Compound & Space group & Case & Theory & Result \\
\hline
tetragonal Ti4MgAl5 & P4/m & - & ML-DFT-r2SCAN & G 76 GPa \\
SrCo2In2 & I4/mmm & (112) surface & ML-DFT-r2SCAN & surface energy per unit area 0.9 J/m^2 \\